ML-r²SCAN+rVV10 predicts that amorphous Si66B22Co12 oxynitride with 9% N (remark: a learned potential made the glass) has a Young's modulus of 64 GPa.